Estimates, from a fitted model

Each compound, then its ML-estimated energy gap [eV]
ordered Mg₀.₆Zn₀.₄O = 5.32
NaIn(ClO₃)₄ = 6.14
Cs₂NiW₂O₈ = 3.35
Pb0.75Ba0.25O = 2.69
ZnSnTe₃ = 0.81
BaGeCdS₄ (Ama2) = 3.33
Ba₂CoRb₂(SO)₂ = 1.89
Ni₀.₃Hg₀.₇Ga₂S₄ = 2.41
Ca₃Hf₅Te₄Se₉ = 0.94
Li₀.₀₄Nb₃Ag₀.₉₆Te₂O₁₂ = 3.09
Sr₀.₃Ba₀.₇La₂Ti₃O₁₀ = 3.45
YbAgS₁.₆O₀.₄ = 1.91
LiAlO1Se1 = 4.51
Hf₀.₄₂Ti₁.₅₈O₄ = 3.23
Dy3W(ClO2)3 = 3.56
Eu₃(SI)₂ = 2.10